Machine-learning estimates, not calculations

estimated r²SCAN+rVV10 predicts that VH₂(111) [Fm-3m] deposited on SrO(100) [Fm-3m] (remark: this method failed a lab check: work of separation) has a W_sep of 0.67 J/m^2.